In place of calculations or measurements, all entries below give a machine-learned model's estimate of what the named method would yield. Some random noise has been added.

In the case of the interface between Ru(0001) and rock salt-type SrO(110) containing O at 3/4 monolayer coverage (remark: not checked against measurements), the work of separation after relaxation from ML-predicted r2SCAN is 0.96 J/m².
Within the ML-predicted r2SCAN+rVV10 approximation, the relaxed work of separation (cost per unit area of detaching the film, with the impurity on the more favourable face) for a layer of Bi(0001) on a substrate of NiSi2(110) (fluorite structure) with 4.9 F atoms per square nanometre sandwiched between them (remark: this method has passed no lab check, and failed one on pairs that react) takes the value about 0.3 J/m².
Q: What is the ML-predicted r2SCAN impurity-modified work of separation for LiYF4(101) (scheelite structure) covered first with 13.1 atoms/nm² of Zr and then with Nb(110) (remark: not checked against measurements)? A: 0.7 J/m2.
Modelling the interface between TiN(001) and VB(111) (CrB structure) containing a sheet density of 4.8e14 C atoms per cm² (remark: this method has passed no lab check, and failed one on pairs that react) with ML-predicted r2SCAN+rVV10, one finds that the relaxed adhesion energy (work per area to split the interface, minimized over which surface keeps the impurity) is 1.33 J/m2.
ML-predicted r2SCAN predicts the work of separation (relaxed separated slabs minus the joined interface, per unit area, with the impurity on its preferred side) for the Sb(0001)/β-gallia-type Al2O3(100) junction incorporating F at a coverage of 1.33 ML (remark: not checked against measurements) to be 0.26 J/m2.
Checked the ML-predicted r2SCAN+rVV10 relaxed work of separation for Pt(111) on fluorite-type CeO2(111) with 7.9 atoms/nm² of H between them (remark: this method failed a lab check: a work of adhesion's change between two substrates) and got about 1.0 J/m².
Applied to the Pt3Sn(111)/O-ended delafossite-type PdCoO2(0001) boundary decorated with 5.6e14 atoms/cm² of Zr (remark: this method has passed no lab check, and failed one on pairs that react), ML-predicted r2SCAN+rVV10 gives the interfacial work of separation as about 3.2 J/m².
The value we adopt for the ML-predicted r2SCAN relaxed work of separation (cost per unit area of detaching the film, with the impurity on the more favourable face) of Cd(0001) on tetragonal zirconia-type ZrO2(101) with N at 0.33 monolayer coverage trapped beneath the film (remark: not checked against measurements) is 0.7 J/m2.
What does ML-predicted r2SCAN give for the relaxed work of separation (cost per unit area of detaching the film, with the impurity on the more favourable face) of the W(110)/Sc2O3(110) (bixbyite structure) junction incorporating 8.8e14 atoms/cm² of S (remark: not checked against measurements)? 0.2 J/m².
ML-predicted r2SCAN+rVV10 puts the work of adhesion (energy per area to part the interface into relaxed surfaces, leaving the impurity where the energy is lower) for a film of CuAu(101) on tugarinovite-type MoO2(-101) with an amount of Ti equivalent to 0.56 ML at the interface (remark: this method has passed no lab check, and failed one on pairs that react) at 1.90 J/m2.
Next is an overlayer of Pt(001) on monoclinic tungsten trioxide-type WO3(001) with 7.4 Si atoms per square nanometre at the buried interface (remark: not checked against measurements), where ML-predicted r2SCAN puts the relaxed separation work (lower of the values for leaving the impurity on the film or on the substrate) at about 1.0 J/m2.
The ML-predicted r2SCAN value of the relaxed separation energy per unit area for the Co(0001)/delafossite-type PtCoO2(01-12) interface after the addition of B at a dose of 5.8e14 cm^-2 (remark: not checked against measurements) is about 2.8 J/m2.
Question: For the Mo(110)/ZrN(110) (rock salt structure) stack with Cl at 0.58 monolayer coverage between the layers (remark: not checked against measurements), what is the interfacial work of separation in ML-predicted r2SCAN? Answer: 0.8 J/m2.
Method: ML-predicted r2SCAN+rVV10; property: relaxed adhesion energy (work per area to split the interface, minimized over which surface keeps the impurity); structure: Ru(0001) on β-silicon nitride-type Si3N4(10-10) with 4.5 atoms of C per square nanometre where the two meet (remark: this method failed its lab check); value: about 2.67 J/m2.
ML-predicted r2SCAN+rVV10 relaxed work of separation (cost per unit area of detaching the film, with the impurity on the more favourable face) for Ag(001) on rutile-type MgF2(100) with B at a dose of 2.4e14 cm^-2 where the two meet (remark: this method failed a lab check: a work of adhesion's change between two substrates): 0.2 J/m2.
We consider an interface holding Cl at 0.27 monolayer coverage between Cd(0001) and RhSi(001) (FeSi structure) (remark: this method has passed no lab check, and failed one on pairs that react), for which the ML-predicted r2SCAN+rVV10 relaxed adhesion energy (work per area to split the interface, minimized over which surface keeps the impurity) is 1.1 J/m2.
